# Estimates from a network trained on simulations for known or invented materials

Compound	Symmetry	System	Functional	Remark	Result
Cd0.75Zn0.25Se/ZnTe heterojunction grown on ZnTe(001)	-	-	ML-HSE06+SOC	this method failed a lab check	electron barrier from the first layer into the second 1.27 eV
amorphous B0.4Fe0.3Co0.3	-	-	ML-r2SCAN meta-GGA	a learned potential made the glass	density 7.31 g/cm³
In0.5Ga0.5As0.1875P0.375Sb0.4375/Al0.5625Ga0.4375P0.375Sb0.625 heterojunction grown on GaAs(110)	-	-	ML-HSE06+SOC	this method failed a lab check	hole barrier from the first layer into the second 0.22 eV
LiAlSi2As4	P-42c	(100) surface, from the bulk band edges	ML-r²SCAN+rVV10	-	ionization potential 5.05 eV
Mo4Fe3	P6/mmm	(10-10) slab	ML-r2SCAN meta-GGA	-	surface energy 2.74 J/m²
InGaAs2	P-4m2	(100) slab	ML-r2SCAN meta-GGA	-	ionization potential 5.13 eV
BaGaSi2O7	I4/m	-	ML-r²SCAN+U and HSE06	-	static dielectric constant 8.5
Pnna SnWO4(010) on F-43m AlAs(110)	-	-	ML-r²SCAN+rVV10 with HSE06 band edges	-	valence offset (film less substrate) -0.47 eV
Cs2HgTeS	R3m	-	ML-r²SCAN and r²SCAN+rVV10	-	electronic permittivity 4.12
Ba2BiO4	P2_1/c	-	ML-HSE06, on the structure from r²SCAN+U	-	electronic permittivity in HSE06 4.72
Sn2SbO6	P4_2/mnm	-	ML-r2SCAN meta-GGA	-	formation energy -1.62 eV per atom
amorphous Si–B–N–H (31 at.% Si, 45 at.% B, 18 at.% N and 6 at.% H, 2.179 g/cm3)	-	-	ML-r²SCAN+rVV10	a learned potential made the glass	formation energy -0.11 eV/atom
Mg6Zn2W3N6O26	C2/c	-	ML-r2SCAN meta-GGA	-	electronic permittivity by r2SCAN 3.14
Mg2P2O7	C2/m	Cl_O	ML-r²SCAN with HSE06 band edges	further charges may be stable	transition level above valence band (0/-1) 4.78 eV
Ba3In2O6 (001)/GaAs (110) stack	-	-	ML-r²SCAN+rVV10 with HSE06 band edges	-	valence offset (film less substrate) -1.62 eV
Mg (10-10)/CaPtF6 (11-20)	-	-	ML-r²SCAN+rVV10	this method failed a lab check	work of separation 5.17 J/m²
BaSnO3 (100) covered by ZrGe (010)	-	-	ML-r²SCAN+rVV10 with HSE06 band edges	this method failed a lab check	electron barrier -0.61 eV
Pa11Te20	P-1	-	ML-r²SCAN+U	-	predicted band gap 0.05 eV
amorphous Sn0.45Al0.28Ga0.27O1.725	-	-	ML-r²SCAN+rVV10	a learned potential made the glass	Young's modulus 139 GPa
Fr2HgCl4	P43212	-	ML-r²SCAN+rVV10	-	hole mass 1.86 m_e
Ba3Sc2S5Cl2	I4/mmm	-	ML-r2SCAN meta-GGA	without LO-TO splitting	highest zone-center phonon frequency 407 cm⁻¹
KNaLaTaO5	P4/nmm	temperature: 300	ML-r2SCAN meta-GGA	-	mean lattice thermal conductivity with one isotope of each element at 300 K by the Boltzmann equation in r2SCAN 2.59 W/(m K)
Tl2UPu2S6	P-1	carriers: holes	ML-HSE06 with spin-orbit coupling where it matters, averaged at 300 K, over all directions	-	mean hole mass in HSE06 3.7 mₑ
MgBi2B2O7	R32	Sm_Bi	ML-r²SCAN with HSE06 band edges	further charges may be stable; 4f levels left out	transition level above valence band (+1/0) 0.63 eV